README: all listed values are machine-learned estimates of what the stated method would give and should not be cited as calculations or measurements. Some random noise has been added.

Property: binding energy (positive if they attract) (between neutral defects); system: a complex of vanadium at a substitutional site and an interstitial Mn atom in Si-I; estimated HSE06 value: about 1.8 eV.
For the interstitial binding energy (relative to the existing neutral cluster and a distant neutral interstitial, positive if bound) for one manganese atom in an interstitial position held at the BeV complex in diamond-cubic Ge (Fd-3m), the estimated HSE06 value is 3.1 eV.
The E_bind for neutral pair from neutral constituents (energy cost of separating the pair) that estimated HSE06 assigns to Sr on Si's site next to Zn on Ge's site in zinc-blende SiGe (F-43m, an ordered alloy) is 1.71 eV.
Estimated HSE06 predicts the association energy (positive if bound) for neutral pair from neutral constituents for Zr on Si's site next to interstitial Mn in zinc-blende SiGe (F-43m, an ordered alloy) to be 1.10 eV.
Density functional theory with estimated HSE06 puts the binding energy E_b (positive = bound) for neutral pair from neutral constituents for the Li_Ge–Al_Ge center in diamond-cubic Ge (Fd3̄m) at 0.8 eV.
Estimated HSE06 puts the binding energy Eb (neutral defects, positive means attraction) for a palladium–titanium defect pair (Pd_Ge–Ti_i) in diamond-cubic Ge (No. 227) at 2.2 eV.
In the estimated HSE06 description of substitutional carbon adjacent to substitutional cobalt in Ge, the association energy (neutral pair from neutral constituents, positive if bound) is 0.28 eV.
The estimated HSE06 value of the binding energy E$_b$ (neutral pair from neutral constituents, positive if bound) for substitutional silver neighboring an aluminum interstitial (Ag$_{Ge}$–Al$_{i}$) in Ge (germanium) is about 2.55 eV.
Question: For As on a lattice site complexed with Al on a lattice site in α-Ge, what is the E_bind (> 0 is attractive) for neutral defects in estimated HSE06? Answer: 1.6 eV.
